Learned estimates of DFT results for real and hypothetical materials

formula	space group	functional	estimated energy band gap [eV]
LaBiZnO4	P212121, orthorhombic	ML-hybrid DFT (HSE06)	3.94
Ga12Fe3SnMo3P	Cm, monoclinic	ML-hybrid DFT (HSE06)	0.00
SrIn2TiF8	P2/m, monoclinic	ML-hybrid DFT (HSE06)	2.07
K3Th2Mg2Au2Se9	P-3m1, trigonal	ML-hybrid DFT (HSE06)	0.19